Estimated by a model fitted to DFT

ML-HSE06 predicts that As on O's site next to a vacancy of O in hexagonal La2O3 (P-3m1) (remark: shallow levels aren't counted) has an acceptor ionization energy (0/-) of 4.38 eV.